| compound | method | remark | Ec(insulator) - Ec(semiconductor) [eV] |
|---|---|---|---|
| single-layer MoTe2–a-Pr0.6Al0.4O1.5 interface | ML-r2SCAN with hybrid band edges | a learned potential made the glass; this method failed a lab check; 4f levels left out | 2.79 |
| 4H-SiC–a-Si0.6Ge0.4O2 interface | ML-r2SCAN with hybrid band edges | a learned potential made the glass; this method failed a lab check | 1.66 |
| single-layer MoS2–a-Y0.7Zr0.3O1.65 interface | ML-r2SCAN with hybrid band edges | a learned potential made the glass; this method failed a lab check | 3.25 |
| GaN–a-Ge0.7Sc0.3O1.13N0.48 interface | ML-r2SCAN with hybrid band edges | a learned potential made the glass; this method failed a lab check | 1.05 |
| GaN–a-Al0.8Zr0.2O1.16N0.29 interface | ML-r2SCAN with hybrid band edges | a learned potential made the glass; this method failed a lab check | 1.89 |
| amorphous Al2Si2O7 on InAlAs2 | ML-r2SCAN with hybrid band edges | a learned potential made the glass; this method failed a lab check | 2.83 |
| 4H-SiC–a-LaPO4 interface | ML-r2SCAN with hybrid band edges | a learned potential made the glass; this method failed a lab check | 2.69 |
| 4H-SiC–a-Bi0.6Si0.4O1.7 interface | ML-r2SCAN with hybrid band edges | a learned potential made the glass; this method failed a lab check | 0.14 |
| amorphous Y0.9Si0.1O1.55 on Si3Ge | ML-r2SCAN with hybrid band edges | a learned potential made the glass; this method failed a lab check | 2.05 |
| GaN–a-Ti0.6B0.4O1.8 interface | ML-r2SCAN with hybrid band edges | a learned potential made the glass; this method failed a lab check | 1.16 |
| InGaAs2–a-La0.8Al0.2O1.5 interface | ML-r2SCAN with hybrid band edges | a learned potential made the glass; this method failed a lab check | 2.91 |
| GaAs–a-Al0.8Nd0.2O1.5 interface | ML-r2SCAN with hybrid band edges | a learned potential made the glass; this method failed a lab check; 4f levels left out | 2.25 |
| InGaAs2–a-La2O3 interface | ML-r2SCAN with hybrid band edges, after melting in r2SCAN | this method failed a lab check | 2.70 |
| GaN–a-B2Ba2O5 interface | ML-r2SCAN with hybrid band edges | a learned potential made the glass; this method failed a lab check | 2.01 |
| 4H-SiC–a-B0.6Hf0.4O1.46N0.16 interface | ML-r2SCAN with hybrid band edges | a learned potential made the glass; this method failed a lab check | 1.63 |
| single-layer MoS2–a-Hf0.7Sm0.3O1.85 interface | ML-r2SCAN with hybrid band edges | a learned potential made the glass; this method failed a lab check; 4f levels left out | 2.87 |
| amorphous Ga0.6Ti0.4O1.46N0.16 on Ga2AsP | ML-r2SCAN with hybrid band edges | a learned potential made the glass; this method failed a lab check | 0.49 |
| amorphous Ga1O1.29Nb0.14 on monolayer WS2 | ML-r2SCAN with hybrid band edges | a learned potential made the glass; this method failed a lab check | 0.02 |
| GaSb–a-Zr0.8Mg0.2O1.8 interface | ML-r2SCAN with hybrid band edges | a learned potential made the glass; this method failed a lab check | 1.92 |
| single-layer WS2–a-ZrO2 interface | ML-r2SCAN with hybrid band edges | a learned potential made the glass; this method failed a lab check | 1.41 |
| single-layer WSe2–a-B0.6Ga0.4O1.5 interface | ML-r2SCAN with hybrid band edges | a learned potential made the glass; this method failed a lab check | 0.80 |
| amorphous Al0.8B0.2O0.33P0.78 on GaN | ML-r2SCAN with hybrid band edges | a learned potential made the glass; this method failed a lab check | 1.43 |
| amorphous Al0.6Ti0.4O1.24N0.31 on GaSb | ML-r2SCAN with hybrid band edges | a learned potential made the glass; this method failed a lab check | 1.14 |
| single-layer WS2–a-Ti0.9Si0.1O1.45N0.36 interface | ML-r2SCAN with hybrid band edges | a learned potential made the glass; this method failed a lab check | 0.00 |